Machine-learning estimates (not calculations)

- Cs2Si2S5 [C2/c, no. 15], temp. 300 K: ML-r2SCAN+rVV10 heat capacity weighted anharmonic linewidth percent of frequency 4.0
- NiAlIr4S8 [P21/c], at 300 K: ML-r²SCAN heat capacity weighted anharmonic linewidth percent of frequency 0.7
- SbPSeS2 [P21/c], at 300 K: ML-r²SCAN heat capacity weighted anharmonic linewidth percent of frequency 2.4
- CuInW2O8 [C2/c, no. 15], temp. 300 K: ML-r²SCAN heat capacity weighted anharmonic linewidth percent of frequency 2.5
- Ca3VO4 [P2/c, no. 13], temp. 300 K: ML-r2SCAN+U heat capacity weighted anharmonic linewidth percent of frequency 1.2
- Sr6NiV2O12 [Cc, no. 9], temp. 300 K: ML-r2SCAN+U heat capacity weighted anharmonic linewidth percent of frequency 5.3
- CdAl2Ge2O8 [C2/c, no. 15], temp. 300 K: ML-r²SCAN heat capacity weighted anharmonic linewidth percent of frequency 2.4
- BaIn2Te2S2 [Cccm], at 300 K: ML-r2SCAN+rVV10 heat capacity weighted anharmonic linewidth percent of frequency 2.4